Estimated by a model fitted to DFT

Crystal, Method, Remark, Work of separation [J/m²]
P6/mmm ScB2(10-11) on P63/mmc CrSb(10-10), ML-estimated r2SCAN+rVV10, -, 1.93
ThTe(110)/ZrRh3(111) stack, ML-estimated r2SCAN+rVV10, -, 3.14
HfSiO4(100) (zircon type) with a Re(0001) overlayer, ML-estimated r2SCAN+rVV10, this method failed a lab check: a work of adhesion's change between two substrates, 0.95
Pt2Ge3(100)/BeF2(10-11) stack, ML-estimated r2SCAN+rVV10, this method failed a lab check: work of separation, 0.62